Surrogate-model predictions

crystal	method	remark	result
Pr2O2Te(103) covered by BaSnO3(110)	ML-r²SCAN+rVV10	-	separation work 1.48 J m-2
PtO2(100) covered by SrRuO3(100)	ML-r²SCAN+rVV10	this method failed a lab check: work of separation	separation work 2.52 J m-2
Pt(100) covered by CoSi2(110)	ML-r²SCAN+rVV10	-	separation work 4.86 J m-2
Nd2O2Se(0001) covered by Ba2NF(01-12)	ML-r²SCAN+rVV10	-	separation work 0.47 J m-2
Sr2GeSe4(100) covered by VH2(110)	ML-r²SCAN+rVV10	this method failed a lab check: work of separation	separation work 0.79 J m-2
RbTmS2(0001) covered by LaS(100)	ML-r²SCAN+rVV10	this method failed a lab check: work of separation	separation work 0.21 J m-2
MnIr(110) covered by Ti5Si3(10-10)	ML-r²SCAN+rVV10	-	separation work 4.62 J m-2
film of Ir(001) on Y2Si2O7(110)	ML-r²SCAN+rVV10	this method failed a lab check: a work of adhesion's change between two substrates	ideal work of separation (W_sep) 1.43 J m-2
TaN(10-10) [P-62m] covered by LiPb(11-20)	ML-r²SCAN+rVV10	-	separation work 2.51 J m-2
film of Al(001) on AlF3(10−10)	ML-r²SCAN+rVV10	this method failed a lab check: a work of adhesion's change between two substrates	ideal work of separation (W_sep) 0.27 J m-2
Pt2Si(100) covered by Co2Al9(001)	ML-r²SCAN+rVV10	-	separation work 3.49 J m-2
Ni3P(100) covered by Ti3AlC(110)	ML-r²SCAN+rVV10	-	separation work 4.89 J m-2
Fd-3m SrPd2(100) on Fd-3m TiW(111) [bcc (111)]	ML-r²SCAN+rVV10	-	separation work 3.5 J m-2
Bi2O2Se(103) covered by InGaAs2(100) [zincblende (110)]	ML-r²SCAN+rVV10	-	separation work 0.84 J m-2
film of Mo(110) on C-ended Ti3AlC(111)	ML-r²SCAN+rVV10	this method has passed no lab check, and failed one on pairs that react	ideal work of separation (W_sep) 5.39 J m-2
HfB2(11-20) covered by Ta(110)	ML-r²SCAN+rVV10	-	separation work 4.95 J m-2
Fd-3m MgCu2(111) on P-4m2 InGaAs2(100) [zincblende (110)]	ML-r²SCAN+rVV10	this method failed a lab check: work of separation	separation work 1.65 J m-2
CuBS2(110) covered by TiSi2(111) [Fddd]	ML-r²SCAN+rVV10	this method failed a lab check: work of separation	separation work 0.91 J m-2
Fm-3m Au(110) on Pnma Ru2Si(100)	ML-r²SCAN+rVV10	-	separation work 3.28 J m-2
TiGa3(112) covered by LaMg3(110)	ML-r²SCAN+rVV10	-	separation work 2.06 J m-2
Tm2O2S(0001) covered by TbVO4(100)	ML-r²SCAN+rVV10	-	separation work 1.16 J m-2
film of CuZn(110) on LaAlO3(10−10)	ML-r²SCAN+rVV10	this method failed a lab check: a work of adhesion's change between two substrates	ideal work of separation (W_sep) 0.82 J m-2
Ni(111) on LaScO3(100) (orthorhombic perovskite structure)	ML-r²SCAN+rVV10	this method failed a lab check: a work of adhesion's change between two substrates	ideal work of separation (W_sep) 1.57 J m-2
PdAs2(100) covered by MoGe2(100)	ML-r²SCAN+rVV10	-	separation work 2.08 J m-2
P-1 HfZrO4(001) [baddeleyite (001)] on R-3 BaSnF6(10-10)	ML-r²SCAN+rVV10	-	separation work 1.3 J m-2
P63/mmc La(0001) on R-3m Bi2Te2Se(0001)	ML-r²SCAN+rVV10	this method failed a lab check: work of separation	separation work 1.82 J m-2
cubic HfO2(110) covered by MoP(10-11)	ML-r²SCAN+rVV10	this method failed a lab check: work of separation	separation work 1.74 J m-2
BaMoO3(100) covered by FePt(001)	ML-r²SCAN+rVV10	-	separation work 2.94 J m-2
PtF4(010) covered by SnSe(100) [Pnma]	ML-r²SCAN+rVV10	-	separation work 0.98 J m-2
P63/mmc Os(10-10) on R-3m RbSmO2(10-11)	ML-r²SCAN+rVV10	this method failed a lab check: work of separation	separation work 1.31 J m-2
NdGa2(10-12) covered by Au(110)	ML-r²SCAN+rVV10	-	separation work 2.87 J m-2
Hf5Ge3(0001) covered by Ti2AlN(0001)	ML-r²SCAN+rVV10	-	separation work 4.09 J m-2